compound	method	remark	work of separation [J/m²]
P4/nbm BaAl2Te4(100) on I4/mmm Ba2ZnN2(110)	ML-r²SCAN+rVV10	this method failed a lab check	0.3
Pnma SrCO3(001) on Fd-3m Ge(111)	ML-r²SCAN+rVV10	this method failed a lab check	0.5